ML estimates for materials that may not exist.

Calculations on As migration by the vacancy mechanism in As2S9 [I213] (charge: 1, path: the easiest) with ML-r²SCAN on a learned potential's paths yield an activation energy for migration of 0.8 eV.

With ML-HSE06 on a learned potential's paths, we obtain for Cu diffusing interstitially in In3Ga2Cu6BiN12 [#9] (ion charge: 1, path: the easiest) an activation energy for migration of 0.6 eV.

With ML-HSE06 on a learned potential's paths, we obtain for Y diffusing interstitially in YAlO3 [#167] (ion charge: 2, path: the easiest) an activation energy for migration of 1.3 eV.

With ML-r²SCAN on a learned potential's paths, we obtain for Be migration by the vacancy mechanism in BeGeP2 [P-4m2] (charge: 2, path: the easiest) an activation energy for migration of 2.3 eV.

Calculations on Ba vacancy hopping in Ba3BN3 [#194] (ion charge: 2, path: the easiest) with ML-HSE06 on a learned potential's paths yield an activation energy for migration of 0.8 eV.

Calculations on Ge diffusing interstitially in ZrFe3Ge2 [#191] (path: the easiest) with ML-r²SCAN on a learned potential's paths yield an activation energy for migration of 0.8 eV.

With ML-HSE06 on a learned potential's paths, we obtain for Bi migration by the vacancy mechanism in BiKO2 [Cmcm] (charge: 2, path: the easiest) an activation energy for migration of 1.1 eV.

With ML-HSE06 on a learned potential's paths, we obtain for Se vacancy hopping in BaZnSnSe4 [#23] (ion charge: -2, path: the easiest) an activation energy for migration of 0.9 eV.

With ML-r²SCAN+rVV10 on a learned potential's paths, we obtain for Sn vacancy hopping in SnSe [#164] (path: the easiest) an activation energy for migration of 0.8 eV.

With ML-r²SCAN on a learned potential's paths, we obtain for S migration by the vacancy mechanism in La2S(CN2)2 [C2/c] (charge: -2, path: the easiest) an activation energy for migration of 1.8 eV.

With ML-HSE06 on a learned potential's paths, we obtain for S migration by the interstitial mechanism in Bi3MnS6 [P21/m] (path: the easiest) an activation energy for migration of 0.6 eV.

With ML-HSE06 on a learned potential's paths, we obtain for Se diffusing interstitially in Cd3Se4 [#161] (ion charge: 1, path: the easiest) an activation energy for migration of 0.4 eV.

With ML-r²SCAN on a learned potential's paths, we obtain for Pt diffusing interstitially in La2NiPtC [#123] (path: the easiest) an activation energy for migration of 0.6 eV.

With ML-r²SCAN on a learned potential's paths, we obtain for Ti migration by the interstitial mechanism in HfTiSi [Fmmm] (path: the easiest) an activation energy for migration of 0.6 eV.

With ML-r²SCAN on a learned potential's paths, we obtain for Ag vacancy hopping in AgAlS2 [#115] (ion charge: 1, path: the easiest) an activation energy for migration of 0.4 eV.

Calculations on Mg diffusing interstitially in chalcopyrite MgSiSb2 (ion charge: 2, path: the easiest) with ML-HSE06 on a learned potential's paths yield an activation energy for migration of 0.3 eV.